Surrogate-model predictions for materials that may not exist:

Task: estimate the ML-r2SCAN+SOC result for SrC4N2H4Cl2 (C2/m).
Answer: spin-orbit-induced spin splitting in the conduction band 0 meV

Task: estimate the ML-r2SCAN+SOC result for monoclinic Ag3PdRh3O8 (C2/m).
Answer: spin-orbit-induced spin splitting in the conduction band 0 meV

Q: What does ML-r2SCAN+SOC give for Rb3Y3ZrSe8 (R-3m)?
A: The spin-orbit-induced spin splitting in the conduction band is 0 meV.

Q: What does ML-r2SCAN+SOC give for rhombohedral Pb3Nb2O8 (R3m)?
A: The spin-orbit-induced spin splitting in the conduction band is 8 meV.

Q: What does ML-r2SCAN+SOC give for orthorhombic Rb2CaHgP2 (Ibam)?
A: The spin-orbit-induced spin splitting in the conduction band is 0 meV.

Q: What does ML-r2SCAN+SOC give for tetragonal ZrO(CO3) (P-4)?
A: The spin-orbit-induced spin splitting in the conduction band is 0 meV.

Q: What does ML-r2SCAN+SOC give for tetragonal Rb2Li2TiSnS6 (P4_2/mcm)?
A: The spin-orbit-induced spin splitting in the conduction band is 0 meV.

Task: estimate the ML-r2SCAN+SOC result for trigonal ordered KSn0.875Ge0.125 (P3m1).
Answer: spin-orbit-induced spin splitting in the conduction band 0 meV

Q: What does ML-r2SCAN+SOC give for rhombohedral Ca2Ta2SO6 (R3)?
A: The spin-orbit-induced spin splitting in the conduction band is 10 meV.

Q: What does ML-r2SCAN+SOC give for monoclinic La2TaSi2SbO12 (C2)?
A: The spin-orbit-induced spin splitting in the conduction band is 3 meV.

Q: What does ML-r2SCAN+SOC give for orthorhombic K2LiMgCl5 (Cmc2_1)?
A: The spin-orbit-induced spin splitting in the conduction band is 0 meV.

Task: estimate the ML-r2SCAN+SOC result for monoclinic C6H16BrN (P2_1).
Answer: spin-orbit-induced spin splitting in the conduction band 0 meV